## BaSrPt2Mg4 (Amm2)
ML-r²SCAN results
Young's modulus E: 56 GPa